Predictions of a model fitted to DFT for real and hypothetical materials (not first-principles results)

LaYO2Br2 (space group C2, monoclinic)
functional: ML-r²SCAN+rVV10
m_e*: 1.98 m0

CaMoO4 (space group I41/amd)
functional: ML-r2SCAN
m_e*: 1.30 m0

Sr2CdWO6 (space group Fm-3m, cubic)
functional: ML-r²SCAN, without spin-orbit coupling, over all directions
m_e*: 2.24 m0

Na5Nd4Si4O16Cl (space group I-4, tetragonal)
functional: ML-r2SCAN
m_e*: 0.52 m0